Estimates for ideal, clean interfaces

compound  theory  remark  ideal work of separation [J/m^2]
cubic CdS (110)/CsPbCl₃ (110) stack  estimated r²SCAN+rVV10  -  0.43
Zr₅Al₃C (10-10)/Sr₃Ti₂O₇ (001) stack  estimated r²SCAN+rVV10  this method failed a lab check: work of separation  1.34
NiAs (10-10)/GaAsO₄ (01-12) stack  estimated r²SCAN+rVV10  this method failed a lab check: work of separation  0.65
ScSe (100)/tetragonal PbTiO₃ (210) stack  estimated r²SCAN+rVV10  this method failed a lab check: work of separation  1.77
Pb (001) coating on YAlO₃ (001)  estimated r²SCAN+rVV10  this method failed a lab check: a work of adhesion's change between two substrates  0.5
YCo₅ (0001)/TiO (20-1) stack  estimated r²SCAN+rVV10  -  3.17
CuAl₂ (101)/Pb (111) stack  estimated r²SCAN+rVV10  -  1.38
Cmcm ZrTe5(010) on R-3m RbLuSe2(0001)  estimated r²SCAN+rVV10  this method failed a lab check: work of separation  0.44